In place of calculations or measurements, all entries below give a machine-learned model's estimate of what the named method would yield. Some random noise has been added.

Applied to a substitutional S atom at the interface between Zr$_{0.9}$Al$_{0.1}$O$_{1.95}$ and Si(001) (remark: an idealized interface; a learned potential made the glass), ML-estimated r2SCAN gives the segregation energy (best interface site versus semiconductor bulk, negative values favour pile-up) as about -1.8 eV.
Estimated cluster binding energy (isolated neutral vacancy and dopants minus the neutral cluster) for the MgGa2V cluster in diamond-cubic Ge (Fd-3m) (ML-estimated HSE06): 2.5 eV.
The predicted relaxed work of adhesion for Sb(0001)/TiSi(210) with 1.0e15 S atoms per square centimetre between film and substrate (remark: not checked against measurements), using ML-estimated r2SCAN, is 0.06 J m-2.
Method: ML-estimated HSE06; property: binding energy (positive if they attract) (between neutral defects); structure: an oxygen vacancy paired with a vanadium-for-lanthanum substitution in hexagonal La2O3; value: 0.1 eV.
